Predictions of a model fitted to DFT for real and hypothetical materials (not calculations)

[ML-r2SCAN+rVV10] C₆H₈Cl₂CaN₂ (No. 12): electron band mass = 4.3 m_e
[ML-r2SCAN+rVV10] Sr₂BiAs₃Au₄ (No. 129): plasma energy = 4.16 eV
[ML-HSE06] Pt₂FeSm₄Sr₃O₁₄ (No. 164): high-frequency dielectric constant = 4.66
[ML-r²SCAN] NaMo3N4 (R3m), neutral N vacancy, N-rich: E_form = 1.30 eV
[ML-r2SCAN+U] Ac2O2S (P-3m1), at 300 K: κL (isotopically pure) = 10.7 W/m-K
[ML-r2SCAN+rVV10] single-layer BiOBr contacted by Ir(110): work of adhesion W_adh for rigid separation = 0.76 J/m^2
[ML-r2SCAN+rVV10] Bi-II, dilute Mo solute: enthalpy of dissolution of the solute from its elemental form = 2.67 eV
[ML-r²SCAN] YCe₃Cs₄S₈ (No. 166): clamped-ion permittivity ε∞ computed with the r2SCAN functional = 4.63